Estimated by a model fitted to DFT

## ZrO2 (space group P42/nmc), interstitial Ni carrying total charge +2, tetragonal
ML-estimated HSE06 results
energy barrier for diffusion (excluding formation): 2.27 eV

## antiferrodistortive SrTiO3, Nb_Ti substitution paired with substitutional Re on the Sr sublattice
surrogate HSE06 results
complex binding energy for total charge 0: 0.04 eV

## bulk hexagonal BN, Si on B's site next to interstitial K
estimated HSE06 results
remark: shallow levels aren't counted
ε(+1/0) above the valence band maximum: 2.67 eV

## quartz-type GeO2, interstitial H with Cd substituting for Ge as its nearest neighbour
ML-HSE06 results
remark: shallow levels aren't counted
0/-1 ionization level above the VBM: 1.8 eV

## Si, Ga(i), q = +3, diamond-cubic
ML-r2SCAN results
migration barrier: 0.96 eV

## zincite (ZnO), Cu at a site normally held by Zn and the P_Zn substitutional defect on neighbouring sites
ML-estimated HSE06 results
binding energy for E_F pinned at the conduction band's bottom: 0.76 eV

## polar orthorhombic HfO2 (space group Pca21), V_Hf-Ni_i complex
estimated HSE06 results
remark: shallow levels aren't counted
distance of the +2/0 level below the conduction band: 4.45 eV

## 4H-SiC, silicon at a carbon site next to a V_C vacancy
ML-estimated HSE06 results
stabilization energy of the pair in Si_C(0) + v_C(+2) → Si_C–v_C(+2): 0.81 eV

## sphalerite (ZnS), complex of interstitial oxygen and interstitial oxygen
surrogate HSE06 results
binding energy (positive if they attract) (between neutral defects): 0.66 eV

## theta-Al2O3 (space group C2/m), nearest-neighbour pair of Se at a site normally held by O and substitutional La on the Al site
ML-predicted HSE06 results
defect-pair binding energy for La_Al(+1) + Se_O(+2) → La_Al–Se_O(+3): 0.99 eV

## α-quartz SiO2, complex of a Hf atom occupying a Si site and Zn on the Si site
surrogate HSE06 results
remark: shallow levels aren't counted
energy of the 0/-1 transition above the valence band top: 2.35 eV

## rhombohedral LaAlO3 (space group R-3c), interstitial Mn atom as a nearest neighbour of As on the La sublattice
ML-predicted HSE06 results
complex binding energy, As_La(-4) + Mn_i(0) → As_La–Mn_i(-4): 1.94 eV